Machine-learning estimates, not calculations

Within ML-predicted r²SCAN+rVV10, P63/m Nb3Se4(11-20) on R-3m RbHoO2(0001) (remark: this method failed a lab check: work of separation) is found to have an ideal work of separation (W<sub>sep</sub>) of 0.54 J m⁻².